Estimates from a network trained on simulations

In2SnS (I-42d) / ML-r²SCAN / lattice contribution to the thermal conductivity at 300 K (directional average, single isotope per element, r2SCAN + BTE): 4.4 W/m·K
rhombohedral RbYbO2 (R-3m), at 300 K / ML-r²SCAN+rVV10 / isotopically pure κph: 10.4 W/m·K
monoclinic Ba2Ag2TeSe2 (C2/m) / ML-r²SCAN+rVV10 / lattice contribution to the thermal conductivity at 300 K (directional average, single isotope per element, r2SCAN + BTE): 0.72 W/m·K
tetragonal SrCdZn2Te4 (I-42m), at 300 K / ML-r²SCAN+rVV10 / isotopically pure κph: 0.93 W/m·K
Na5CdSb5O14 (Pcca), at 300 K / ML-r²SCAN / isotopically pure κph: 1.94 W/m·K
trigonal Sr3Al3TaSi2O14 (P321), at 300 K / ML-r²SCAN / isotopically pure κph: 2.84 W/m·K
Sr12Li8Zn2Si9Sn3N28 (P1) / ML-r²SCAN / lattice contribution to the thermal conductivity at 300 K (directional average, single isotope per element, r2SCAN + BTE): 2.60 W/m·K
rhombohedral Gd3InO6 (R-3), at 300 K / ML-r²SCAN / isotopically pure κph: 10.6 W/m·K
RbYO2 (R-3m), at 300 K / ML-r²SCAN / isotopically pure κph: 8.0 W/m·K
hexagonal Ge2H6C5O2 (P-6), at 300 K / ML-r²SCAN+rVV10 / isotopically pure κph: 3.3 W/m·K
tetragonal Ag4SeS (P4mm) / ML-r²SCAN+rVV10 / lattice contribution to the thermal conductivity at 300 K (directional average, single isotope per element, r2SCAN + BTE): 0.50 W/m·K
cubic Sn3Sb4 (P-43m), temperature: 300 / ML-r²SCAN+rVV10 / lattice contribution to the thermal conductivity at 300 K (directional average, single isotope per element, r2SCAN + BTE): 5.4 W/m·K
rhombohedral K4CdSbAs (R3m), temperature: 300 / ML-r²SCAN / lattice contribution to the thermal conductivity at 300 K (directional average, single isotope per element, r2SCAN + BTE): 0.68 W/m·K
tetragonal BeZn5Sn4Ge2As12 (I-42m), temperature: 300 / ML-r²SCAN+rVV10 / lattice contribution to the thermal conductivity at 300 K (directional average, single isotope per element, r2SCAN + BTE): 15.4 W/m·K
orthorhombic Sr3EuH8 (Pnma) / ML-r²SCAN / lattice contribution to the thermal conductivity at 300 K (directional average, single isotope per element, r2SCAN + BTE): 4.9 W/m·K
hexagonal KAcO2 (P6_3/mmc), at 300 K / ML-r²SCAN / isotopically pure κph: 4.3 W/m·K